tetragonal Al4Ag3PtCa2 (#115) by ML-r2SCAN -> imaginary part of the interband dielectric function at 1.25 eV 22.9